Estimated by a model fitted to DFT

ML-predicted HSE06 run on diamond-cubic Ge (space group Fd-3m), Bi_Ge-Fe_i complex finished: binding energy (positive if they attract) (Bi_Ge(+1) + Fe_i(+1) → Bi_Ge–Fe_i(+2)) = -0.25 eV
estimated r2SCAN run on polar orthorhombic HfO2, substitutional C on the Hf sublattice diffusing with a Hf vacancy with charge -4 finished: migration energy = 3.02 eV
estimated HSE06 run on β-Si3N4 (space group P63/m), La on Si's site next to O on N's site (remark: shallow levels aren't counted) finished: depth of the 0/-2 level below the CBM = 1.09 eV
ML-predicted HSE06 run on β-Ga2O3 (space group C2/m), La on Ga's site next to interstitial H finished: binding energy of the +2 complex = -0.06 eV
ML-predicted r2SCAN run on ZrSiO4 (space group I41/amd), Ga(i), q = +1, zircon-type finished: hopping barrier for long-range diffusion = 0.23 eV
ML-HSE06 run on zinc-blende GaP (space group F-43m), N_P-Zr_Ga complex (remark: shallow levels aren't counted) finished: (+1/0) level measured from the valence band maximum = 1.65 eV
ML-predicted HSE06 run on rutile TiO2, Hf in place of one Ti atom paired with a Mg atom occupying a Ti site finished: binding energy associated with Hf_Ti(0) + Mg_Ti(0) → Hf_Ti–Mg_Ti(0) = 0.05 eV
estimated HSE06 run on zinc-blende GaAs (space group F-43m), F on As's site next to interstitial H finished: binding energy with the Fermi level at the conduction band's bottom = 1.4 eV
surrogate HSE06 run on CaF2 (space group Fm-3m), Zr on the Ca site next to an extra, interstitial H atom (remark: shallow levels aren't counted) finished: charge transition level (+3/+1) below the conduction band minimum = 5.02 eV
ML-HSE06 run on 4H-silicon carbide, vanadium on the C site paired with Te on the Si site (remark: shallow levels aren't counted) finished: (+3/+2) charge transition level above the VBM = 0.74 eV
estimated HSE06 run on monoclinic ZrO2 (space group P21/c), complex of In occupying one Zr site and C occupying one Zr site at nearest-neighbour separation finished: pair binding energy at total charge -3 = 0 eV
ML-HSE06 run on wurtzite GaN (space group P63mc), Zr on Ga's site next to interstitial N finished: binding energy when E_F lies at the conduction band's bottom = 1.51 eV